# Learned estimates of DFT results for possibly hypothetical materials

SrTe3O8 in P42/m, C on O's site, in the growth that favours it most by ML-r²SCAN with HSE06 band edges (remark: further charges may be stable) => defect formation energy at mid-gap 6.61 eV